Machine-learning estimates, not calculations

monoclinic hafnium oxide [P21/c], defect pair of the vanadium interstitial and the hydrogen interstitial by ML-estimated HSE06 hybrid DFT → binding energy (positive if they attract) (H_i(-1) + vanadium_i(0) → H_i–vanadium_i(-1)) 0.52 eV